Machine-learning estimates, not calculations

{"formula": "hexagonal La2O3", "sg": "P-3m1", "case": "Y on La's site next to interstitial Li", "xc": "estimated hybrid DFT (HSE06)", "binding energy of the complex for Y_La[0] + Li_i[0] → (Y_La-Li_i)[0] (positive = bound) [eV]": 0.21}